Task: estimate the ML-r2SCAN+rVV10 result for a-B₂O₃–CaO–BaO (39.9 mol% B₂O₃, 40.6 mol% CaO, 19.6 mol% BaO) (remark: a learned potential made the glass).
Answer: Young's modulus 55 GPa

Task: estimate the ML-r2SCAN result for the (111̄) face of monoclinic CsLi₂BiS₃ (P2₁/c, monoclinic).
Answer: surface energy 0.25 J/m2

Q: What does ML-r2SCAN give for CdZnTe₂(001) with a Zr₃Ga₂ overlayer?
A: The interface energy is 0.02 J/m².

Task: estimate the ML-r2SCAN result for the (1̄11) face of triclinic CsKMo₃O₁₀ (P1̄, triclinic) (from the bulk band edges).
Answer: ionization potential 7.38 eV